Surrogate-model predictions

Formula, Symmetry, System, Functional, Result
2H-AlN, -, (Ta_Al–Ga_Al) defect complex, ML-predicted HSE06, "binding energy E_b (neutral pair from neutral constituents, energy cost of separating the pair) 0.07 eV"
diamond cubic Si, -, (Naᵢ–Mnᵢ) defect complex, surrogate HSE06, "binding energy E_b (Mnᵢ× + Naᵢ• + e⁻ → (Mnᵢ–Naᵢ)×, energy cost of separating the pair) 0.35 eV"
alpha-quartz GeO2, P3121, B on Ge's site next to interstitial H, ML-estimated HSE06, "binding energy E_b (B_Ge× + Hᵢ• → (B_Ge–Hᵢ)•, energy cost of separating the pair) 0.66 eV"
zinc-blende SiGe, F-43m, "C on Si's site next to interstitial vanadium (V, which isn't a vacancy), an ordered alloy", estimated HSE06, "binding energy E_b (neutral pair from neutral constituents, energy cost of separating the pair) 0.45 eV"